Li3SrNiBi5 intermetallic (space group P4/nmm, No. 129) by ML-r²SCAN+rVV10 → formation energy with spin-orbit coupling -0.4 eV/atom